Estimated by a model fitted to DFT

{"compound": "baddeleyite-type HfO2", "system": "N_{i}-v_{Hf} complex", "method": "ML-DFT-HSE06", "remark": "shallow levels aren't counted", "(5-/7-) charge transition level above the VBM [eV]": 4.33}